These calculated values have been blurred a little, so none is exact.

Q: What is the approximate HSE06 binding energy (positive if they attract) (Fermi level at mid-gap) for the Si(In)–v(Ga) center in CuAu-type In0.5Ga0.5As (atomically ordered alloy) (remark: Si_In–v_Ga can rearrange into a lower defect; v_Ga can rearrange into a lower defect)? A: 0.9 eV.
We report the approximate HSE06 binding energy (positive if they attract) (between neutral defects) for the Hf(In)–Sn(In) center in InGaZnO4 (P2/m, atomically ordered alloy) as about -0.05 eV.
Applied to B for Si in plane 5 (site 1, with 4 Si as neighbours) at a contact of amorphous Ti0.50Si0.50 on Si, sample 13, approximate r2SCAN (VASP, relaxed, k points: 4) gives the segregation energy from the bulk as about -0.46 eV.
The transition level above valence band (0/-1) obtained with approximate r²SCAN for the Hf(Al)–Y(Al) center in AlN is 4.45 eV.
For Al on Ga's site next to Be on Ga's site in wurtzite GaN (P63mc), the binding energy (positive if they attract) (between neutral defects) expected from approximate HSE06 is -0.1 eV.
